formula, space group, case, functional, formation energy [eV]
InAl3N4, Pm, "neutral vacancy on the nitrogen sublattice, under nitrogen-rich conditions", ML-r2SCAN meta-GGA, 3.68
K6Ag3Ta2SbTe12, Cc, "neutral vacancy on the silver sublattice, under silver-rich conditions", ML-r2SCAN+rVV10, 0.95
Nd2Ir2O7, Cmc21, "neutral vacancy on the oxygen sublattice, under oxygen-rich conditions", ML-DFT (PBEsol), 3.05
SeAs3, R-3m, "neutral vacancy on the selenium sublattice, under selenium-rich conditions", ML-r2SCAN+rVV10, 1.04
LiGaSiO4, Imma, "neutral O vacancy, O-rich", ML-r2SCAN meta-GGA, 5.79
Ga2TiB, Fm-3m, "neutral vacancy on the gallium sublattice, under gallium-rich conditions", ML-r2SCAN meta-GGA, -0.48
MgLaPtGe2, C2/m, "neutral vacancy on the magnesium sublattice, under magnesium-rich conditions", ML-r2SCAN meta-GGA, 1.85
LaRu3Ge2, P6/mmm, "neutral vacancy on the lanthanum sublattice, under lanthanum-rich conditions", ML-r2SCAN meta-GGA, 4.81
SmNaTe2, P3m1, "neutral vacancy on the tellurium sublattice, under tellurium-rich conditions", ML-r2SCAN+rVV10, 3.95
PN2H, P2/c, "neutral P vacancy, P-rich", ML-r2SCAN meta-GGA, 7.06
AuSn3Se4, I4/mmm, "neutral vacancy on the tin sublattice, under tin-rich conditions", ML-r2SCAN+rVV10, 0.34
Ag2VO2(NO4), C2/m, "neutral Ag vacancy, Ag-rich", ML-r2SCAN meta-GGA, 1.28
Cu2GeTeS2, Imm2, "neutral Cu vacancy, Cu-rich", ML-r2SCAN meta-GGA, 0.34
Li3ZnN, Pm-3m, "neutral vacancy on the nitrogen sublattice, under nitrogen-rich conditions", ML-r2SCAN meta-GGA, 2.10
Cs9Os4O21, P1, "neutral O vacancy, O-rich", ML-r2SCAN meta-GGA, -0.02
CdGe5Te6, P3m1, "neutral vacancy on the cadmium sublattice, under cadmium-rich conditions", ML-r2SCAN+rVV10, 0.84
Hf3ZrC4, Pm-3m, "neutral vacancy on the carbon sublattice, under carbon-rich conditions", ML-DFT (PBEsol), 1.23
Mg2AlN, P63/mmc, "neutral vacancy on the aluminum sublattice, under aluminum-rich conditions", ML-r2SCAN meta-GGA, 0.70
Zn5In2Cu5Au12, P-1, "neutral vacancy on the indium sublattice, under indium-rich conditions", ML-r2SCAN meta-GGA, 0.58
SrCo2P2N, I4/mmm, "neutral vacancy on the phosphorus sublattice, under phosphorus-rich conditions", ML-r2SCAN meta-GGA, 3.25
La8Sc3In4HfO24, P-31m, "neutral vacancy on the oxygen sublattice, under oxygen-rich conditions", ML-r2SCAN meta-GGA, 4.54
MnGaZn2, I4/mmm, "neutral vacancy on the manganese sublattice, under manganese-rich conditions", ML-r2SCAN meta-GGA, 0.59
Ba2Y2S5, Pbam, "neutral vacancy on the yttrium sublattice, under yttrium-rich conditions", ML-r2SCAN meta-GGA, 8.61
AgCdGaS3, C2221, "neutral vacancy on the sulfur sublattice, under sulfur-rich conditions", ML-r2SCAN meta-GGA, 2.41